Q: What does an ML model of a dielectric-dependent hybrid+SOC give for the interface of Sr0.5Ca0.5Zr0.75Sn0.25O3 with PbZrO3 grown on LaAl0.75Ga0.25O3(001) (remark: this method failed a lab check)?
A: The valence band offset (Sr0.5Ca0.5Zr0.75Sn0.25O3 relative to PbZrO3) is -1.47 eV.

Q: What does an ML model of a dielectric-dependent hybrid+SOC give for the interface of KNbO3 with Pb0.5Sr0.5TiO3 grown on K0.5Ag0.5NbO3(001) (remark: this method failed a lab check)?
A: The valence band offset (KNbO3 relative to Sr0.5Pb0.5TiO3) is -0.91 eV.